crystal	space group	case	method	remark	result
Lu6CuIn3	P21/m, #11	-	ML-DFT-r2SCAN	-	formation enthalpy -0.38 eV atom⁻¹
TiTa2N	P4/nmm, #129	-	ML-DFT-r2SCAN	-	plasma frequency 4.50 eV
KTaO3/AgNbO3 interface on a (001) BaSn0.25Ti0.75O3 substrate	-	-	an ML model of a dielectric-dependent hybrid+SOC	this method failed a lab check	E_v(KTaO3) - E_v(AgNbO3) -0.83 eV
Ba2Dy3Co3Si10Ir2	Cmcm, #63	-	ML-DFT-r2SCAN	-	plasma frequency 2.82 eV
OB2	P63/mmc	at 300 K	ML-DFT-r2SCAN	-	κ_lat without phonon-isotope scattering 150 W/mK
HfTa2N3	P63mc, #186	-	ML-DFT-r2SCAN	-	formation enthalpy -1.39 eV atom⁻¹
In4AsP3	P-43m	In migration by the interstitial mechanism, charge: 3, path: the easiest	ML-r2SCAN on a learned potential's paths	-	diffusion energy barrier 0.85 eV
La2Zn10SnMo3O24	P21/c, #14	-	ML-r2SCAN+U	without LO-TO splitting	highest optical phonon frequency at Γ 850 cm-1